Surrogate-model predictions

{"compound": "monoclinic HfO2", "space_group": "P2_1/c", "system": "N_{O}–N_{O} center", "method": "surrogate DFT-HSE06", "remark": "shallow levels aren't counted", "(+/2−) defect level above the top of the valence band [eV]": 2.59}
{"compound": "wurtzite GaN", "system": "Na_{Ga}–P_{N} center", "method": "ML-DFT-HSE06", "pairing energy (energy released on pairing) for Na_{Ga} (q = +1) + P_{N} (q = +1) + 2 h⁺ → (Na_{Ga}-P_{N}) (q = +4) [eV]": 3.53}
{"compound": "β-Ga2O3", "space_group": "C2/m", "system": "Na_{Ga}–Ti_{Ga} center", "method": "ML-estimated DFT-HSE06", "pairing energy (energy released on pairing) for Na_{Ga} (q = -1) + Ti_{Ga} (q = +1) → (Na_{Ga}-Ti_{Ga}) (q = 0) [eV]": 0.83}
{"compound": "3C-SiC", "space_group": "F-43m", "system": "Sc_{Si}–F_{i} center", "method": "ML-predicted DFT-HSE06", "remark": "shallow levels aren't counted", "(+/0) defect level above the top of the valence band [eV]": 0.35}
{"compound": "θ-Al2O3", "system": "N_{i} migration, singly positive", "method": "ML-estimated DFT-r2SCAN", "migration barrier [eV]": 1.74}
{"compound": "diamond-cubic C", "system": "diffusion of the Hf_{C}-V_{C} complex, net charge 0", "method": "surrogate DFT-HSE06", "migration barrier [eV]": 9.13}
{"compound": "low quartz (SiO2)", "system": "Ca_{Si}–Y_{Si} center", "method": "ML-predicted DFT-HSE06", "pairing energy (energy released on pairing) for Ca_{Si} (q = -2) + Y_{Si} (q = -1) → (Ca_{Si}-Y_{Si}) (q = -3) [eV]": -1.47}
{"compound": "Ca1 F2", "space_group": "Fm-3m", "system": "Lu_{Ca}–Nb_{Ca} center", "method": "ML-estimated DFT-HSE06", "remark": "shallow levels aren't counted", "acceptor ionization energy (0/−) [eV]": 8.72}